Surrogate-model predictions

monoclinic HfO2, interstitial Cd atoms carrying total charge 0 by surrogate r2SCAN -> activation energy for migration 2.11 eV
bixbyite In2O3 [Ia-3], single Cr interstitial paired with the Ga-on-In substitution at nearest-neighbour distance by ML-estimated HSE06 -> binding energy with the Fermi level at mid-gap 0.52 eV
β-Ga2O3, I on O's site next to W on Ga's site by surrogate HSE06 -> binding energy for I_O(+2) + W_Ga(+3) → I_O–W_Ga(+5) -1.83 eV
monoclinic ZrO2, Mg on Zr's site next to interstitial O by estimated HSE06 (remark: shallow levels aren't counted) -> E(+1/0) − E_VBM 1 eV
rutile TiO2 [P42/mnm], Be interstitial beside B at a Ti site by ML-estimated HSE06 -> binding energy (positive if they attract) (between neutral defects) 3.73 eV
4H-SiC, nearest-neighbor pair of antimony at a carbon site and magnesium replacing a silicon atom by ML-HSE06 (remark: shallow levels aren't counted) -> +2/+1 charge-state transition energy above the VBM 0.26 eV
GaP [F-43m], P-site F with an adjacent P vacancy in charge state +3, zinc-blende by ML-estimated HSE06 -> activation energy for migration 2.54 eV
α-Al2O3, substitutional Hf on the Al sublattice next to a Cu interstitial by ML-HSE06 -> binding energy (attraction positive) for Hf_Al(-1) + Cu_i(-1) → Hf_Al–Cu_i(-2) 1.55 eV
BN [F-43m], O at an interstitial site as a nearest neighbour of substitutional Nb on the B site by ML-HSE06 -> complex binding energy with E_F at the valence band's top 0.96 eV
Si2N2O [Cmc21], nearest-neighbor pair of indium replacing a silicon atom and carbon at a nitrogen site by ML-estimated HSE06 (remark: shallow levels aren't counted) -> ε(-1/-2) − E_V 3.77 eV
quartz-type GeO2, extra Na atom between lattice sites immediately neighbouring the Si-on-Ge substitution by surrogate HSE06 -> binding energy for Si_Ge(0) + Na_i(+1) → Si_Ge–Na_i(+1) -0.03 eV
2H-AlN, 1NN complex of a single Si atom replacing Al with Fe at a site normally held by Al by ML-predicted HSE06 -> complex binding energy, Fe_Al(0) + Si_Al(+1) → Fe_Al–Si_Al(+1) 0.04 eV
rock-salt MgO, La_Mg-Sc_Mg pair by ML-HSE06 (remark: shallow levels aren't counted) -> position of the +2/+1 level above the VBM 5.68 eV
wurtzite GaN [P63mc], Se replacing a N atom next to Sn replacing a Ga atom by ML-predicted HSE06 -> energy released by the reaction Se_N(+1) + Sn_Ga(+1) + e⁻ → Se_N–Sn_Ga(+1) -0.79 eV
bulk 2H-WS2, Cr_i with charge +1 by ML-predicted HSE06 -> kinetic barrier to long-range diffusion 1 eV
zinc-blende ZnSe [F-43m], Nb_Zn substitution beside a Ba_Zn substitution by estimated HSE06 (remark: shallow levels aren't counted) -> +1/0 charge-state transition energy above the VBM 1.97 eV
rutile SnO2, phosphorus atom occupying an oxygen site beside substitutional germanium on the tin sublattice by ML-estimated HSE06 -> binding energy at E_F = the conduction band's bottom 0.49 eV
ZrSiO4, Pt interstitial [0], zircon-type by ML-HSE06 -> activation energy for migration 0.62 eV
crystalline InGaZnO4, with Ga and Zn ordered in rows, interstitial P atoms with charge -1 by ML-predicted r2SCAN -> diffusion barrier 0.98 eV
HfZrO4 [Pc], Ca_Hf substitutional defect as a nearest neighbour of La at a site normally held by Zr, an ordered alloy by ML-estimated HSE06 -> neutral binding energy 0.67 eV
silicon, N_i-Ni_i pair by ML-predicted HSE06 -> binding energy for E_F pinned at the valence band's top 0.76 eV
zinc-blende ZnS, O interstitial immediately neighbouring a single B atom replacing Zn by ML-estimated HSE06 -> fixed-charge binding energy for B_Zn(+1) + O_i(0) → B_Zn–O_i(+1) 0.72 eV
Y3Al5O12, As_O–V_O complex, q = -1, garnet by ML-r2SCAN -> rate-limiting migration barrier 3.71 eV
α-quartz SiO2, Be_i-O_i complex by surrogate HSE06 -> binding energy (positive if they attract) (Fermi level at mid-gap) 3.67 eV
LaAlO3, interstitial Cr [0], rhombohedral by ML-r2SCAN -> diffusion barrier 1.27 eV
beta-Si3N4 [P63/m], Hf_Si-Li_i complex by surrogate HSE06 (remark: shallow levels aren't counted) -> thermodynamic charge transition level (+1/0) from the valence band 3.87 eV
zinc-blende GaSb [F-43m], complex of Si substituting for Ga and one Cd atom in place of a host Ga atom at nearest-neighbour separation by ML-estimated HSE06 -> binding energy for Cd_Ga(-1) + Si_Ga(+1) → Cd_Ga–Si_Ga(0) 0.27 eV
cubic diamond (C), Ag substituting for C next to interstitial Cl by ML-predicted HSE06 -> complex binding energy for total charge -1 4.43 eV
rock-salt TaC, Mg on C moving with a neighbouring V_C by ML-predicted r2SCAN -> energy barrier for diffusion (excluding formation) 4.18 eV
ZB InP, As_In-S_P pair by estimated HSE06 -> energy lowering upon pairing, As_In(0) + S_P(+1) → As_In–S_P(+1) 0.71 eV
GaAs, -2 state of P_As–V_As pair, zinc-blende by estimated r2SCAN -> activation energy for migration 2.54 eV
zinc-blende SiGe, complex of N on the Si site and a H atom at an interstitial site, an ordered alloy by ML-HSE06 -> association energy for N_Si(0) + H_i(-1) → N_Si–H_i(-1) 1.22 eV